Estimated by a model fitted to DFT

When the Pd(111)/Pd2Si(10−11) interface is calculated with ML-estimated r2SCAN+rVV10 (remark: this method has passed no lab check, and failed one on pairs that react), the work of separation is 3.29 J/m².